Crystal; Symmetry; Case; Theory; Remark; Result
Ba3Te2VO9; C2/m; -; ML-DFT-HSE06; -; predicted band-gap energy (incl. SOC) 1.93 eV
monoclinic As2 Ca1; Pc; Se_As; ML-DFT-HSE06; further charges may be stable; donor level (+/0) below Ec 0.31 eV